Values estimated by a neural network for possibly hypothetical materials (not first-principles results):

CsRb2BiBr6 (cesium rubidium bismuth bromide) (P-43n) was studied in ML-r2SCAN+rVV10, where its estimated band gap equals 3.6 eV.
intermetallic HfScNiAu (F-43m) was studied in ML-DFT (r2SCAN), where its estimated band gap equals 0.0 eV.
Nb9Bi2S10 (niobium bismuth sulfide) (P-62m) was studied in ML-B3LYP, where its estimated band gap equals 0.0 eV.
La3NiSn4 (Pmmn) was studied in ML-DFT (r2SCAN), where its estimated band gap equals 0.0 eV.
Mg4ZnCdSe2S4 (R3m) was studied in ML-r2SCAN+D4, where its estimated band gap equals 2.3 eV.
Y11Co4Ge8 (R-3) was studied in ML-DFT (PBEsol), where its estimated band gap equals 0.0 eV.
intermetallic La8Rh2Sc (P-1) was studied in ML-DFT (r2SCAN), where its estimated band gap equals 0.0 eV.
PtAu2CrO6 (platinum gold chromium oxide) (Cmmm) was studied in ML-r2SCAN+U, where its estimated band gap equals 0.0 eV.